Output of a DFT surrogate for known or invented materials (not simulated directly).

When Se vacancy in Ag2BaSiSe2S2 in C2 (in the growth that favours it most) is calculated with ML-r2SCAN with HSE06 band edges (remark: further charges may be stable), the formation energy with the Fermi level at midgap is 1.66 eV. When Cs3ZrOF5 in #107 is calculated with ML-DFT (r2SCAN), the formation energy is -3.37 eV/atom.